Estimates, from a fitted model

# ML-estimated enthalpy of formation from the elements [eV per atom]
MgYF5: -4.2
NdBr2: -2.0
Ni6EuCl2F12: -2.4
AgIO2F2: -0.9
FeRu3: 0.04
AgReS4: -0.32
TeO5: -0.30
Co9Pd: -0.02
Pt5C3: 0.24
PdTl: -0.29
FeO4Se: -1.2
AgTlS2: -0.19
ZnBi2S4: -0.50
NiTm2O4: -3.1
R-3 MnCuO3: -1.4
trigonal TiH8P2Cl6 (P-3m1, no. 164): -0.74